Approximate values: calculated results with some random noise added.

Modelling diffusion of interstitial Au in rhombohedral lithium tantalate (+1 charge state) (remark: The r2SCAN search in 80 sites also met a path whose top is at only about 1.3 eV) with approximate HSE06, one finds that the E_m in the (0 0 1) plane is 1.4 eV.
The table lists the approximate r2SCAN+rVV10 ideal work of separation for the Al₂Ge₂O₇(100)/LSO(111̄) interface as about 1.95 J/m2.
Within approximate HSE06, the barrier to long-range migration in three dimensions for diffusion of interstitial Li in rock salt magnesium oxide (+1 charge state) comes to about 1.27 eV.
When Si migration by the vacancy mechanism in Ag (Fm-3m, fcc, on Ag's site, paired with a vacancy of Ag) is treated with approximate r2SCAN, the Arrhenius activation energy for diffusion is 0.73 eV.
Based on approximate r2SCAN+rVV10, the ideal work of separation for the cobalt disilicide (110)/lithium nitride (101̄0) interface (remark: this method failed a lab check: work of separation) is estimated at 1.66 J/m2.
Going by approximate r2SCAN, the grain boundary segregation energy for the lowest-energy site for the Pt(Co) alloy at 850 K should be about 0.01 eV.
Note on Si at the Zn position complexed with a vacancy on the Zn sublattice in B4 zinc oxide: donor level (+/0) above E_v with approximate r2SCAN is -0.24 eV.
Approximate r2SCAN puts the change in ΔE_v and ΔE_c (Si₀.₇₅Ge₀.₂₅ − Si) for Si₀.₇₅Ge₀.₂₅ on (001) Si with N substitution for either Ge or Si at the interface (0.84×10¹⁴ atoms/cm²) (remark: another sort of site lies lower; the alloy is an ordered stand-in; a nearly equal site gives another shift) at 0.02 eV.
The value we adopt for the approximate r2SCAN metastable acceptor level (0/−) above E_v of N on O's site next to N on O's site in Si2N2O (Cmc21) is about 1.7 eV.
For a calcium fluoride (111)/hexagonal zinc sulfide (0001)A [4H polytype] heterostructure, the approximate r2SCAN+rVV10 with HSE06 band edges conduction band offset (CaF₂ relative to ZnS) is 2.81 eV.
For P42/mnm SnO2(110) on Fm-3m Mg2Si(110), approximate r2SCAN+rVV10 with HSE06 band edges gives the valence band offset (SnO₂ relative to Mg₂Si) as -3.30 eV.
The approximate r2SCAN prediction for the metastable acceptor level (0/−) above E_v of P on Si's site next to Y on Zr's site in ZrSiO4 (I41/amd) is about 5.26 eV.
The entry for S at the O position complexed with Sn at the Zn position in B4 zinc oxide records the approximate HSE06 pairing energy for neutral pair from neutral constituents (energy released on pairing) as -0.01 eV.
In the approximate r2SCAN+rVV10 with HSE06 band edges description of a Bi₂GeTe₄(0001)/magnesium fluoride (110) heterostructure, the valence band offset (Bi₂GeTe₄ relative to MgF₂) is 6.16 eV.
The short answer is that the approximate HSE06 ΔE_seg (In₀.₅Al₀.₅As bulk → interface) for Cl as an interstitial at the interface of In0.5Al0.5As on In0.5Ga0.5As(001) (1.44×10¹⁴ per cm²) is -0.06 eV.
Within the approximate PBE0 approximation, the acceptor level (0/−) above E_v for B on N's site next to Si on B's site in h-BN (P63/mmc) takes the value about 3.7 eV.
For diffusion of interstitial vanadium in wurtzite beryllium oxide (+2 charge state, unpaired electrons: 3), the approximate r2SCAN activation barrier for 3D migration (upper bound) is about 2.65 eV.
